{"compound": "V4W4Ta3", "space_group": "I4/mmm", "method": "ML-DFT-r2SCAN", "reflectance at 633 nm [%]": 55.8}
{"compound": "Mn3Ga2", "space_group": "R-3m", "method": "ML-DFT-r2SCAN", "elastic tensor component C13 [GPa]": 26}
{"compound": "Sb2BiTe", "space_group": "P63/mmc", "method": "ML-DFT-r2SCAN", "Young's modulus E [GPa]": 30.9}
{"compound": "LaMg2Zn4Rh", "space_group": "R-3m", "method": "ML-DFT-r2SCAN", "solar-weighted absorptance of an optically thick sample [%]": 37.1}